ML-r²SCAN+rVV10 gives the (100) surface of Mg2InSbTe2 [Pmn21] a surface energy of 0.5 J/m².
ML-r2SCAN predicts that largely disordered Al3Y on amorphous SiO2 (remark: a learned potential made the glass; this method failed a lab check) has an effective work function of 3.5 eV.
ML-r2SCAN gives a (1 1 0) slab of tetragonal MoZn2 [I4/mmm] an adsorption energy of N by r2SCAN of -0.8 eV.
ML-r²SCAN+U predicts that La3MgTi4O12 [P1] (at 300 K) has an isotopically pure lattice thermal conductivity of 4 W/(m K).
ML-r2SCAN gives orthorhombic Tb3P2Se [Immm] a bulk modulus of 91 GPa.
ML-r2SCAN gives Mg2ZnSeS2 [Cmc21] a mean lattice thermal conductivity with one isotope of each element at 300 K by the Boltzmann equation in r2SCAN of 12 W/(m K).
ML-r²SCAN+rVV10 with HSE06 band edges gives the Y(0001)/ML GaTe contact (remark: this method failed a lab check) an electron barrier of 1.0 eV.
ML-r²SCAN+rVV10 predicts that TiN(001)/WO3(001) (remark: this method failed a lab check) has a work of separation of 1.3 J/m².
ML-r²SCAN+rVV10 predicts that rhombohedral Bi2Se3(0001) with a NiAs-type RhTe(10-10) overlayer (remark: this method failed a lab check) has a work of separation of 0.3 J/m².
ML-r2SCAN gives triclinic CsLaTi5NbCuO8 [P1] a shear modulus of 52 GPa.
ML-r²SCAN+U gives triclinic SrCaCr(AsO4)2 [P-1] a shear modulus of 35 GPa.
ML-r²SCAN+rVV10 with HSE06 band edges predicts that the cubic ZrRu(110)/monoclinic Y2MoO6(110) interface (remark: this method failed a lab check) has an electron barrier of 0.4 eV.
ML-r²SCAN+rVV10 with HSE06 band edges gives the hexagonal ZnO(10-10)/zinc-blende AgI(110) interface a valence offset (film less substrate) of -1.1 eV.
ML-HSE06 gives tetragonal ordered Al0.5In0.5CuTeSe [I-4] an estimated band gap of 1.4 eV.
ML-r²SCAN+rVV10 predicts that trigonal La2O3(0001) with a cubic SnTe(111) overlayer (remark: this method failed a lab check) has a work of separation of 0.5 J/m².
ML-r²SCAN+rVV10 predicts that Np and Se on each other's sites in NpSe5 [Cmcm] (charge: 0) has an energy to exchange two nearby atoms of 2.9 eV.